However they are worded, all statements below give machine-learned estimates of the named method's results, not calculations or measurements. Some random noise has been added.

We consider Cu(111) on β-gallia-type Ga$_{2}$O$_{3}$(010) with boron at 10.2 atoms per nm² trapped beneath the film (remark: not checked against measurements), for which the estimated r2SCAN relaxed separation energy per unit area is 1.9 J m-2.
Here the relaxed separation work (lower of the values for leaving the impurity on the film or on the substrate) for a film of Be(0001) on YB$_{2}$(10$\bar{1}$1) with 6.3e14 boron atoms per square centimetre at the interface (remark: this method has passed no lab check, and failed one on pairs that react) is given by estimated r2SCAN+rVV10 as 2.4 J m-2.
With estimated r2SCAN+rVV10, the relaxed adhesion energy (work per area to split the interface, minimized over which surface keeps the impurity) for the Cu(001)/VN(110) boundary decorated with 4.9 atoms/nm² of carbon (remark: this method has passed no lab check, and failed one on pairs that react) is 2.7 J m-2.
For Au(111) on VB(101) with 1.3e15 fluorine atoms per square centimetre between them (remark: this method has passed no lab check, and failed one on pairs that react), the relaxed interfacial work of separation at the estimated r2SCAN+rVV10 level of theory is about 0.4 J m-2.
Estimated r2SCAN predicts the relaxed work of separation (cost per unit area of detaching the film, with the impurity on the more favourable face) for an interface holding 2.2e14 atoms/cm² of nitrogen between Pd(111) and SrSnO$_{3}$(001) (remark: not checked against measurements) to be 0.87 J m-2.
In estimated r2SCAN, the work of separation (relaxed, with the impurity staying on whichever surface gives the lower energy) associated with the Rh(001)-on-ThO$_{2}$(111) interface carrying 1.1e15 hydrogen atoms per square centimetre (remark: not checked against measurements) is 0.5 J m-2.
Estimated r2SCAN | CaF$_{2}$(111) coated with Cr(110), with 5.9 atoms of hydrogen per square nanometre at the boundary (remark: not checked against measurements) | work of adhesion (energy per area to part the interface into relaxed surfaces, leaving the impurity where the energy is lower) | 0.24 J m-2
Checked the estimated r2SCAN+rVV10 relaxed interfacial work of separation for an interface holding an amount of hydrogen equivalent to 0.44 ML between Mo(110) and CaO(110) (remark: this method failed a lab check: a work of adhesion's change between two substrates) and got 1.5 J m-2.
